Learned estimates of DFT results for real and hypothetical materials (not simulated directly)

When GaN with a Mg₀.₆Hf₀.₄O₁.₄ overlayer is calculated with ML-r²SCAN with hybrid band edges (remark: a learned potential made the glass; this method failed a lab check), the electron barrier is 1.6 eV.
We ran ML-r²SCAN with hybrid band edges on amorphous SnO on InP (remark: a learned potential made the glass; this method failed a lab check) and found that its electron barrier is 1.5 eV.
When AlGaAs₂ with a Si₀.₆Zr₀.₄O₂ overlayer is calculated with ML-r²SCAN with hybrid band edges, after melting in r²SCAN (remark: this method failed a lab check), the electron barrier is 1.8 eV.
When amorphous Zr0.6Sn0.4O2 on Si is calculated with ML-r²SCAN with hybrid band edges (remark: a learned potential made the glass; this method failed a lab check), the electron barrier is 0.2 eV.
We ran ML-r²SCAN with hybrid band edges on amorphous Ge0.9Sr0.1O1.9 on Ga2AsP (remark: a learned potential made the glass; this method failed a lab check) and found that its electron barrier is 0.4 eV.
When In₂AsP with a Hf₀.₆Si₀.₄O₂ overlayer is calculated with ML-r²SCAN with hybrid band edges (remark: a learned potential made the glass; this method failed a lab check), the electron barrier is 3.7 eV.
When monolayer WSe₂ with a Nb₀.₆Si₀.₄O₂.₃ overlayer is calculated with ML-r²SCAN with hybrid band edges (remark: a learned potential made the glass; this method failed a lab check), the electron barrier is -0.2 eV.
When GaN with a Gd₂Sr₂O₅ overlayer is calculated with ML-r²SCAN with hybrid band edges (remark: a learned potential made the glass; this method failed a lab check), the electron barrier is 1.3 eV.
We ran ML-r²SCAN with hybrid band edges on Ge with a Zr₀.₉Ga₀.₁O₁.₉₅ overlayer (remark: a learned potential made the glass; this method failed a lab check) and found that its electron barrier is 2.1 eV.
We ran ML-r²SCAN with hybrid band edges on amorphous Sc0.8Mg0.2O1.4 on monolayer MoS2 (remark: a learned potential made the glass; this method failed a lab check) and found that its electron barrier is 3.0 eV.
When InGaAs₂ with an Al₀.₈Tm₀.₂O₁.₅ overlayer is calculated with ML-r²SCAN with hybrid band edges (remark: a learned potential made the glass; this method failed a lab check; 4f levels left out), the electron barrier is 3.0 eV.
When 4H-SiC with a Dy₂Ti₂O₇ overlayer is calculated with ML-r²SCAN with hybrid band edges (remark: a learned potential made the glass; this method failed a lab check; 4f levels left out), the electron barrier is -0.2 eV.